ML-r2SCAN + SOC predicts that AsK₃O₄ (Pnma) has a valence-band spin splitting of 0.00 meV. ML-r2SCAN + SOC predicts that AsBaBeH (P3m1) has a valence-band spin splitting of 0.20 meV. ML-r2SCAN + SOC predicts that Al₂Gd₃O₁₂Ta₃ (P6̄2m) has a valence-band spin splitting of 0.02 meV. ML-r2SCAN + SOC predicts that Sr2BiScTi2O9 (Cmmm) has a valence-band spin splitting of 0.00 meV. ML-r2SCAN + SOC gives Al₅KS₈ (Cm) a valence-band spin splitting of 0.13 meV. ML-r2SCAN + SOC predicts that OSe₃Sn₂ (Cm) has a valence-band spin splitting of 6.14 meV. ML-r2SCAN + SOC predicts that Cs₄O₂₀S₃U₃ (P1) has a valence-band spin splitting of 12.09 meV. ML-r2SCAN + SOC gives Ag₃O₄Ru (Pm) a valence-band spin splitting of 7.46 meV.